Estimates from a network trained on simulations.

Compound  Symmetry  System  Method  Remark  Result
rhombohedral Sr3P2O8(0001) on cubic CaSe(100)  -  -  ML-r2SCAN+rVV10 with HSE06 band edges  -  valence band lineup (film measured from the substrate) -2.48 eV
rhombohedral CsZnV3O9  R3  -  ML-r2SCAN  -  effective mass of electrons 6.9 m₀
Au(001) bonded to olivine-structured Mg2SiO4(100)  -  -  ML-r2SCAN+rVV10  this method failed a lab check  separation work 0.85 J m⁻²
Zn0.125Cd0.1875Mg0.6875Se/AlAs0.625Sb0.375 heterostructure, (001) orientation, at the in-plane lattice constant of GaAs  -  -  ML-HSE06+SOC  this method failed a lab check  conduction band lineup (second layer measured from the first layer) 0.13 eV
amorphous zinc-cobalt (81 at.% Zn and 19 at.% Co)  -  -  ML-r2SCAN  a learned potential made the glass  volumetric mass density 7.53 g/cc
monoclinic NbCr7Ir16(111)  C2/m  -  ML-r2SCAN+rVV10  -  workfunction 4.63 eV
CsCl-type PrHg(110)/cubic MgS(100) interface  -  -  ML-r2SCAN+rVV10 with HSE06 band edges  this method failed a lab check; 4f levels left out  Φ_Bn 0.76 eV
CaLa2Rh  Cmcm  -  ML-r2SCAN  -  shear modulus 13.6 GPa
amorphous germanium-antimony-tellurium-selenium (14 at.% Ge, 10 at.% Sb, 48 at.% Te and 28 at.% Se)  -  -  ML-r2SCAN+D3  a learned potential made the glass  predicted band gap E_g excluding band-tail states 1.13 eV
amorphous germanium-arsenic-selenium (20 at.% Ge, 15 at.% As and 65 at.% Se)  -  -  ML-r2SCAN+rVV10  a learned potential made the glass  E 14.3 GPa
amorphous Ge38In10Si4Te48  -  -  ML-r2SCAN  a learned potential made the glass  static dielectric constant 27.2
GaSb/MgS0.1875Se0.8125 heterostructure, (001) orientation, at the in-plane lattice constant of GaSb  -  -  ML-HSE06+SOC  this method failed a lab check  conduction band lineup (second layer measured from the first layer) 0.32 eV
tetragonal ordered In0.5Al0.5Sb(112)  P-4m2  -  ML-r2SCAN+rVV10  -  surface energy 0.64 J m⁻²
trigonal Hf4Be2CN  P-3m1  neutral nitrogen vacancy, N-rich growth conditions  ML-r2SCAN  -  energy of formation 4.41 eV
Pd (palladium)  -  Nb in dilute solid solution  ML-r2SCAN  -  heat of solution with respect to the pure elemental solute -2.61 eV
amorphous Sb83Sc17 oxide  -  -  an ML model of a learned potential  -  volumetric mass density 4.32 g/cc
cubic LaN(100) on tetragonal BaSrTi2O6(100) [perovskite (110)]  -  -  ML-r2SCAN+rVV10 with HSE06 band edges  -  valence band lineup (film measured from the substrate) 2.56 eV
fcc Al(111)/trigonal Ac2O3(0001)  -  -  ML-r2SCAN+rVV10  this method failed a lab check  ideal work of separation (W_sep) 1.05 J m⁻²
monoclinic N2S3Cl2 (thiodithiazyl dichloride)  P21  -  ML-r2SCAN+rVV10  -  isotopically pure average lattice thermal conductivity at 300 K (r2SCAN, BTE) 0.94 W/(m·K)
Cs2KCa2F7  I4/mmm  -  ML-r2SCAN+rVV10  -  ΔH_f -3.62 eV per atom
rhombohedral Ca2ZnIn6Se12  R3m  -  ML-r2SCAN  -  clamped-ion permittivity ε_∞ computed with the r2SCAN functional 7.64
orthorhombic Sr15Sb14Pd6Pt6Rh21  Immm  -  ML-r2SCAN  -  predicted energy gap 0.00 eV
Mg2SiO4  P21/c  interstitial O, in the growth that favours it most  ML-r2SCAN with HSE06 band edges  further charges may be stable  ΔH_f (E_F = E_VBM + E_g/2) 2.72 eV
GaAs0.4375P0.5625/Al0.9375Ga0.0625P heterostructure, (001) orientation, at the in-plane lattice constant of GaP  -  -  ML-HSE06+SOC  this method failed a lab check  conduction band lineup (second layer measured from the first layer) -0.57 eV